{"formula": "cubic Ir", "sg": "Fm-3m, cubic", "case": "migration of the iridium vacancy, path: the easiest", "xc": "ML-r2SCAN on a learned potential's paths", "migration barrier E_m [eV]": 2.6}
{"formula": "rhombohedral Sc2Sn3AsSe7", "sg": "R3m, rhombohedral", "case": "diffusion of interstitial selenium, path: the easiest", "xc": "ML-r2SCAN+rVV10 on a learned potential's paths", "migration barrier E_m [eV]": 0.5}
{"formula": "tetragonal MoZn2", "sg": "I4/mmm, tetragonal", "case": "diffusion of interstitial zinc, path: the easiest", "xc": "ML-r2SCAN on a learned potential's paths", "migration barrier E_m [eV]": 0.0}
{"formula": "trigonal Cs2Sc(HPO3)2F", "sg": "P-3m1, trigonal", "case": "diffusion of interstitial fluorine, ion charge: -1, path: the easiest", "xc": "ML-HSE06 on a learned potential's paths", "migration barrier E_m [eV]": 0.3}
{"formula": "tetragonal Be7MgAs2", "sg": "I4/mmm, tetragonal", "case": "migration of the beryllium vacancy, path: the easiest", "xc": "ML-r2SCAN on a learned potential's paths", "migration barrier E_m [eV]": 0.6}
{"formula": "cubic Zr3Ni3As4", "sg": "I-43d, cubic", "case": "diffusion of interstitial zirconium, ion charge: 2, path: the easiest", "xc": "ML-r2SCAN+rVV10 on a learned potential's paths", "migration barrier E_m [eV]": 1.6}
{"formula": "monoclinic CaBi2O4", "sg": "P2_1/c, monoclinic", "case": "migration of the calcium vacancy, ion charge: 2, path: the easiest", "xc": "ML-HSE06 on a learned potential's paths", "migration barrier E_m [eV]": 1.3}
{"formula": "orthorhombic PoTeSe", "sg": "Cmc2_1, orthorhombic", "case": "migration of the tellurium vacancy, ion charge: 2, path: the easiest", "xc": "ML-r2SCAN+rVV10 on a learned potential's paths", "migration barrier E_m [eV]": 0.9}
{"formula": "rhombohedral Ca7TeBr12", "sg": "R-3, rhombohedral", "case": "diffusion of interstitial bromine, ion charge: -1, path: the easiest", "xc": "ML-r2SCAN+rVV10 on a learned potential's paths", "migration barrier E_m [eV]": 0.3}
{"formula": "hexagonal C6H5O4N3", "sg": "P6_3cm, hexagonal", "case": "migration of the oxygen vacancy, ion charge: -2, path: the easiest", "xc": "ML-r2SCAN on a learned potential's paths", "migration barrier E_m [eV]": 0.9}
{"formula": "cubic La4Sb2PbO12", "sg": "Ia-3, cubic", "case": "migration of the oxygen vacancy, ion charge: -2, path: the easiest", "xc": "ML-r2SCAN on a learned potential's paths", "migration barrier E_m [eV]": 0.7}
{"formula": "rhombohedral BiYS3", "sg": "R3c, rhombohedral", "case": "diffusion of interstitial sulfur, path: the easiest", "xc": "ML-r2SCAN on a learned potential's paths", "migration barrier E_m [eV]": 0.5}